At the ML-r²SCAN+rVV10 level, amorphous (HfO₂)₀.₄₇₇(Al₂O₃)₀.₁₃₆(MgO)₀.₂₃₉(TiO₂)₀.₁₄₈ (remark: a learned potential made the glass) shows a mass density ρm of 6.41 g/cm3.

According to ML-r²SCAN+rVV10, amorphous Mo38Al31Hf31 oxide (remark: a learned potential made the glass) has a mass density ρm of 5.86 g/cm3.

According to ML-r²SCAN+rVV10, amorphous Al₀.₆₂Hf₀.₃₈O₁.₅₄₂N₀.₀₉₈ (remark: a learned potential made the glass) has a mass density ρm of 6.11 g/cm3.

At the ML-r²SCAN+rVV10 level, amorphous Hf70La23Si7 oxynitride with 38% N (remark: a learned potential made the glass) shows a mass density ρm of 8.52 g/cm3.

At the ML-r²SCAN+rVV10 level, amorphous Ag₅Te₅₄Se₄₁ (remark: a learned potential made the glass) shows a mass density ρm of 5.51 g/cm3.

According to ML-r²SCAN+rVV10, amorphous (Ta₂O₅)₀.₂₉₃(Bi₂O₃)₀.₂₆(TiO₂)₀.₃₇₄(La₂O₃)₀.₀₇₃ (remark: a learned potential made the glass) has a mass density ρm of 7.35 g/cm3.

At the ML-r²SCAN+rVV10 level, amorphous (ZrO₂)₀.₅₁(SnO₂)₀.₃₈(ZnO)₀.₁₁ (remark: a learned potential made the glass) shows a mass density ρm of 5.91 g/cm3.

According to ML-r²SCAN+rVV10, amorphous Hf₀.₆₂Si₀.₁₉Mg₀.₁₃Al₀.₀₆O₁.₀₁₈N₀.₅₄₈ (remark: a learned potential made the glass) has a mass density ρm of 7.63 g/cm3.

At the ML-r²SCAN+rVV10 level, amorphous (In₂O₃)₀.₄₁₈(GeO₂)₀.₂₅₅(SrO)₀.₂₂₇(SnO₂)₀.₀₉₉ (remark: a learned potential made the glass) shows a mass density ρm of 6.02 g/cm3.

At the ML-r²SCAN+rVV10 level, Zr₅₄Ti₉Si₃₇ glass (remark: a learned potential made the glass) shows a mass density ρm of 5.55 g/cm3.

According to ML-r²SCAN+rVV10, amorphous Ge₁₅Si₄₇Te₁₇S₂₁ (remark: a learned potential made the glass) has a mass density ρm of 3.41 g/cm3.

At the ML-r²SCAN+rVV10 level, amorphous (In₂O₃)₀.₇₇₈(Ga₂O₃)₀.₀₇₄(SiO₂)₀.₁₄₈ (remark: a learned potential made the glass) shows a mass density ρm of 6.44 g/cm3.

At the ML-r²SCAN+rVV10 level, amorphous Hf59Al33Co5Ti3 oxide (remark: a learned potential made the glass) shows a mass density ρm of 7.53 g/cm3.

At the ML-r²SCAN level, amorphous Zr₂₂P₇₈ (remark: a learned potential made the glass) shows a mass density ρm of 4.23 g/cm3.

According to ML-r²SCAN, Fe₈₄B₁₁P₅ glass (remark: a learned potential made the glass) has a mass density ρm of 7.34 g/cm3.

At the ML-r²SCAN+rVV10 level, amorphous Si72Y13B8Ti7 oxide (remark: a learned potential made the glass) shows a mass density ρm of 2.69 g/cm3.

At the ML-r²SCAN+rVV10 level, amorphous Sn₂₃Ge₁₇Se₆₀ (remark: a learned potential made the glass) shows a mass density ρm of 4.91 g/cm3.

According to ML-r²SCAN+rVV10, amorphous (Ta₂O₅)₀.₃₈₉(Al₂O₃)₀.₃₈₁(ZrO₂)₀.₂₃ (remark: a learned potential made the glass) has a mass density ρm of 5.98 g/cm3.

At the ML-r²SCAN level, Mo₈₁Zr₁₁B₃P₅ glass (remark: a learned potential made the glass) shows a mass density ρm of 9.13 g/cm3.

According to ML-r²SCAN+rVV10, amorphous (HfO₂)₀.₅₅₂(ZrO₂)₀.₂₉₉(P₂O₅)₀.₀₈(Nb₂O₅)₀.₀₆₉ (remark: a learned potential made the glass) has a mass density ρm of 6.64 g/cm3.

At the ML-r²SCAN+rVV10 level, amorphous (La₂O₃)₀.₇₉(Al₂O₃)₀.₂₁ (remark: a learned potential made the glass) shows a mass density ρm of 5.78 g/cm3.

According to ML-r²SCAN+rVV10, amorphous Sn₂₅Si₂₉Te₆S₄₀ (remark: a learned potential made the glass) has a mass density ρm of 3.46 g/cm3.

At the ML-r²SCAN level, Al₈₉Zr₁₁ glass (remark: a learned potential made the glass) shows a mass density ρm of 3.87 g/cm3.

At the ML-r²SCAN+rVV10 level, amorphous Sn₄₈Se₅₂ (remark: a learned potential made the glass) shows a mass density ρm of 5.38 g/cm3.

At the ML-r²SCAN level, Ni₃₉W₂₉B₁₂P₂₀ glass (remark: a learned potential made the glass) shows a mass density ρm of 11.46 g/cm3.

At the ML-r²SCAN+rVV10 level, amorphous (SnO₂)₀.₇₈(Sc₂O₃)₀.₂₂ (remark: a learned potential made the glass) shows a mass density ρm of 5.72 g/cm3.

According to ML-r²SCAN+rVV10, amorphous Si59Y25Zr16 oxide (remark: a learned potential made the glass) has a mass density ρm of 3.57 g/cm3.

At the ML-r²SCAN+rVV10 level, amorphous Sn₂₉Ge₄₂Sb₂₉ (remark: a learned potential made the glass) shows a mass density ρm of 5.99 g/cm3.

According to ML-r²SCAN+rVV10, amorphous Ca23Se71Te6 (remark: a learned potential made the glass) has a mass density ρm of 4.25 g/cm3.

At the ML-r²SCAN+rVV10 level, amorphous Si₂₅As₃₀Te₂₁Se₂₄ (remark: a learned potential made the glass) shows a mass density ρm of 4.11 g/cm3.

At the ML-r²SCAN level, Zr₇₁Ti₁₀Al₉Si₁₀ glass (remark: a learned potential made the glass) shows a mass density ρm of 5.91 g/cm3.

According to ML-r²SCAN+rVV10, amorphous (SiO₂)₀.₅₉₂(P₂O₅)₀.₂₃₂(Li₂O)₀.₁₇₆ (remark: a learned potential made the glass) has a mass density ρm of 2.37 g/cm3.